All values below are estimates from a machine-learned model of what the named method would give, not calculations or measurements. Some random noise has been added.

Turning to Pt(001) bonded to Si2N2O(110) with 6.9 atoms of Cl per square nanometre in between (remark: not checked against measurements), the ML-r²SCAN film-substrate work of separation (including relaxation, with the impurity remaining on the surface where it is more stable) amounts to 0.30 J m-2.
For a system consisting of an overlayer of Ba(110) on Ni2Si(100) with a sheet density of 6.8e14 S atoms per cm² at the buried interface (remark: this method has passed no lab check, and failed one on pairs that react), the ML-r2SCAN+rVV10 work of separation is about 1.8 J m-2.
The interfacial work of separation (both surfaces relaxed, impurity retained by the one that binds it more strongly) obtained with ML-r²SCAN for the Ag(111)/Ta-terminated tungsten carbide-type TaN(10-11) stack with 6.2 atoms/nm² of Ti between the layers (remark: not checked against measurements) is 2.45 J m-2.
In the case of Ir(001)/ReO3(110) with 11.0 atoms of H per square nanometre between film and substrate (remark: not checked against measurements), the relaxed adhesion energy (work per area to split the interface, minimized over which surface keeps the impurity) from ML-r²SCAN is 0.0 J m-2.
The work of separation (relaxed, with the impurity staying on whichever surface gives the lower energy) obtained with ML-r2SCAN+rVV10 for the interface between Cu3Au(111) and VB(101) containing 3.0 Cr atoms per square nanometre (remark: this method has passed no lab check, and failed one on pairs that react) is about 3.9 J m-2.
For the Al3Sc(111)/HfSi(210) interface with 1.3e15 Zr atoms per square centimetre (remark: this method has passed no lab check, and failed one on pairs that react), the ML-r2SCAN+rVV10 relaxed separation work is about 3.06 J m-2.
